Learned estimates of DFT results for known or invented materials (not calculations)

SiGe(110) contacted by Er5Si3
functional: ML-r²SCAN with HSE06 band edges
remark: this method failed a lab check; 4f levels left out
electron injection barrier: 0.6 eV

In2AsP(001) contacted by Ti2Ga3
functional: ML-r²SCAN with HSE06 band edges
remark: this method failed a lab check
electron injection barrier: -0.1 eV

RhBi on 4H-SiC(0001)
functional: ML-r²SCAN with HSE06 band edges
remark: this method failed a lab check
electron injection barrier: 1.3 eV

ZnO(000-1) contacted by TaIr
functional: ML-r²SCAN with HSE06 band edges
remark: this method failed a lab check
electron injection barrier: 0.0 eV

GaN(000-1) contacted by IrGa
functional: ML-r²SCAN with HSE06 band edges
remark: this method failed a lab check
electron injection barrier: 1.2 eV

CdZnTe2(001) contacted by MgB2
functional: ML-r²SCAN with HSE06 band edges
remark: this method failed a lab check
electron injection barrier: 0.4 eV

AlN(0001) contacted by HfW2
functional: ML-r²SCAN with HSE06 band edges
remark: this method failed a lab check
electron injection barrier: 3.1 eV

Ga2AsSb(110) contacted by SnP3
functional: ML-r²SCAN with HSE06 band edges
remark: this method failed a lab check
electron injection barrier: 0.1 eV